BaLaAgO3 (barium lanthanum silver oxide) [P21/m], barium vacancy (V_Ba), in the growth that favours it most; ML-r2SCAN with HSE06 band edges (remark: further charges may be stable); formation energy with Fermi level in mid gap 1.4 eV
MgSc2O4 (magnesium scandium oxide) [Fd-3m], sulfur interstitial defect (S_i); an ML model of the study of a defect (r2SCAN, against HSE06's band edges) (remark: further charges may be stable); defect's formation energy in mid-gap, under the growth that favours it 4.2 eV
CdCu2SiTeS3 [Cm], gallium-for-silicon substitution (Ga_Si), in the growth that favours it most; ML-r2SCAN with HSE06 band edges (remark: further charges may be stable); formation energy with Fermi level in mid gap 0.2 eV
Mg3AlN3 (magnesium aluminum nitride) [P4/mmm], aluminum vacancy (V_Al), in the growth that favours it most; ML-r2SCAN with HSE06 band edges (remark: further charges may be stable); formation energy with Fermi level in mid gap 3.2 eV